Estimates for ideal, clean interfaces

Within ML-r2SCAN+rVV10, the Ta (110)/W5Si3-structured Mo₅Si₃ (101) interface (remark: this method has passed no lab check, and failed one on pairs that react) is found to have a work of separation of 4.76 J/m². I4/mcm V5Si3(100) on Fm-3m ErAs(100) was studied in ML-r2SCAN+rVV10, where its work of separation equals 2.42 J/m². the Rh (001)/B-terminated aluminium diboride-structured ZrB₂ (0001) interface was studied in ML-r2SCAN+rVV10 (remark: this method has passed no lab check, and failed one on pairs that react), where its work of separation equals 5.83 J/m². Within ML-r2SCAN+rVV10, Ag(001) on ZnWO4(010) (wolframite structure) (remark: this method failed a lab check: a work of adhesion's change between two substrates) is found to have a work of separation of 0.69 J/m². a film of In (110) (I4/mmm) on Mo₃Al₂C (110) (P4₁32) was studied in ML-r2SCAN+rVV10, where its work of separation equals 2.35 J/m². a film of PtSi (011) (Pnma) on Tl (10-10) (P6₃/mmc) was studied in ML-r2SCAN+rVV10, where its work of separation equals 1.49 J/m². a film of Co₂AlSi₂ (0001) (P-3m1) on Nd (0001) (P6₃/mmc) was studied in ML-r2SCAN+rVV10, where its work of separation equals 3.8 J/m². Within ML-r2SCAN+rVV10, a film of Sr₂Si (100) (Pnma) on TeO₃ (01-12) (R-3c) is found to have a work of separation of 4.52 J/m². a film of Pd₂Si (0001) (P-62m) on TiB₂ (0001) (P6/mmm) was studied in ML-r2SCAN+rVV10, where its work of separation equals 4.72 J/m². Within ML-r2SCAN+rVV10, a film of BaNb₇O₉ (001) (P4/mmm) on K₂MgH₄ (001) (I4/mmm) (remark: this method failed a lab check: work of separation) is found to have a work of separation of 1.55 J/m². a film of ScAl₃ (110) (Pm-3m) on NdB₆ (111) (Pm-3m) was studied in ML-r2SCAN+rVV10, where its work of separation equals 1.77 J/m². P63/mmc BaNiO3(11-20) on Pnma PbBr2(100) was studied in ML-r2SCAN+rVV10, where its work of separation equals 1.09 J/m². a film of Ca (100) (Fm-3m) on LiOH (001) (P4/nmm) was studied in ML-r2SCAN+rVV10 (remark: this method failed a lab check: work of separation), where its work of separation equals 0.56 J/m². Fm-3m NbC(100) on Fm-3m RbI(100) was studied in ML-r2SCAN+rVV10 (remark: this method failed a lab check: work of separation), where its work of separation equals 0.35 J/m². Fm-3m Co2MnSn(111) on P42/mmc PtS(101) was studied in ML-r2SCAN+rVV10 (remark: this method failed a lab check: work of separation), where its work of separation equals 2.64 J/m². Within ML-r2SCAN+rVV10, a film of Cu₃Al (100) (Pmmn) on Ni₂Si (101) (Pnma) is found to have a work of separation of 3.53 J/m².